Estimated by a model fitted to DFT

crystal; space group; case; theory; result
GaN; -; vacancy-mediated As diffusion on the N sublattice, q=-1; ML-DFT-r2SCAN; migration barrier 4.36 eV
3C-SiC; -; (O_C + Nb_C) complex; ML-estimated DFT-HSE06; complex binding energy ((Nb_C–O_C)⁺¹ from Nb_C⁺¹ + O_C⁰, positive if bound) 1.34 eV
theta-Al2O3; -; (Hf_Al + C_O) complex; ML-estimated DFT-HSE06; complex binding energy (EF = Ev + Eg/2, positive if bound) 0.54 eV
ferroelectric orthorhombic HfO2; -; (N_O + Be_Hf) complex; ML-estimated DFT-HSE06; complex binding energy (neutral defects, positive if bound) 3.08 eV
AlN; -; interstitial vanadium atom next to a W-for-Al substitution; ML-DFT-HSE06; complex binding energy ((W_Al–vanadium_i)⁻¹ from W_Al⁻¹ + vanadium_i⁰, positive if bound) 2.1 eV
ZrO2; #137; Ag hopping between interstitial positions, tetragonal, q=+1; ML-estimated DFT-r2SCAN; migration barrier 1.7 eV
monoclinic Ga2O3; -; (N_i + Si_Ga) complex; ML-predicted DFT-HSE06; complex binding energy (neutral defects, positive if bound) 1.99 eV